# Machine-learning estimates for possibly hypothetical materials (not calculations)

Calculations on the (201̄) Hf₆BN₃ surface (space group P2₁/m) with ML-RPBE yield a RPBE ΔE_ads(*N) of -2.53 eV.
With an ML model of a learned potential, we obtain for amorphous GeSbSe (atomic ratio Ge:Sb:Se = 46:10:44) a specific mass of 4.82 g cm⁻³.
With ML-r²SCAN with HSE06 band edges, we obtain for Mn vacancy in MnTi2O5 (space group Cmcm) (remark: further charges may be stable) a (0/-) charge transition level above the VBM of 0.83 eV.
Calculations on La(SO₄)(OH) (space group P2₁/c) with ML-r²SCANh yield a low-frequency dielectric constant of 10.4.
With ML-r²SCAN+rVV10 with HSE06 band edges, we obtain for a P6/mmm YGa₂(101̄1)/C2/m BiSe₂(100) stack (remark: this method failed a lab check) an electron injection barrier of 0.34 eV.
Calculations on CoSi₂ deposited on InGaP₂(001) with ML-DFT-r2SCAN yield an interfacial energy of 1.39 J/m^2.
Calculations on a Sr vacancy in SrMg₂Bi₂ (space group P3̄m1) (Δμ at the growth limit of lowest defect ΔH_f) with ML-r²SCAN+rVV10 with HSE06 band edges (remark: further charges may be stable) yield an E_form (E_F at midgap) of 0.55 eV.
Calculations on the (10-11) surface of Sc2O3 (space group P63/mmc) with ML-DFT-r2SCAN yield a γ_surf of 1.18 J/m^2.